# Machine-learning estimates for real and hypothetical materials

According to ML-DFT-r2SCAN, Nb3Au on AlN(000-1) has an interfacial energy σ of 2.2 J/m^2.